Approximate values from a learned model for known or invented materials (not calculations):

Calculations on NiZn3 (I4/mmm) with ML-DFT (r2SCAN) yield a cohesive energy (E_coh) of 2.4 eV per atom.
Calculations on monoclinic PdKF5 (C2/c, no. 15) with ML-r2SCAN+rVV10 yield a cohesive energy (E_coh) of 3.4 eV per atom.
Calculations on Ba2Hf5P4 (P-3m1) with ML-r2SCAN+rVV10 yield a cohesive energy (E_coh) of 5.8 eV per atom.
With ML-DFT (r2SCAN), we obtain for hexagonal Hf8Re3Ti6 (P63/mcm, no. 193) a cohesive energy (E_coh) of 6.3 eV per atom.
Calculations on orthorhombic AuMgO (Ama2, no. 40) with ML-r2SCAN+rVV10 yield a cohesive energy (E_coh) of 4.4 eV per atom.
With ML-DFT (r2SCAN), we obtain for HfCo5Te (P4/mmm) a cohesive energy (E_coh) of 4.6 eV per atom.
With ML-DFT (r2SCAN), we obtain for rhombohedral RuCo3Lu2 (R-3m, no. 166) a cohesive energy (E_coh) of 5.1 eV per atom.
Calculations on orthorhombic ZnIr3Ca3 (Cmcm, no. 63) with ML-DFT (r2SCAN) yield a cohesive energy (E_coh) of 4.6 eV per atom.
Calculations on TiTaRu2 (P4/mmm) with ML-DFT (r2SCAN) yield a cohesive energy (E_coh) of 6.9 eV per atom.
Calculations on CaLuIr4 (F-43m) with ML-DFT (r2SCAN) yield a cohesive energy (E_coh) of 6.5 eV per atom.
Calculations on monoclinic In4Fe2Be3Se12 (Cm, no. 8) with ML-r2SCAN+rVV10 yield a cohesive energy (E_coh) of 3.7 eV per atom.
Calculations on tetragonal BaBiLaS5 (I4/mmm, no. 139) with ML-r2SCAN+rVV10 yield a cohesive energy (E_coh) of 4.5 eV per atom.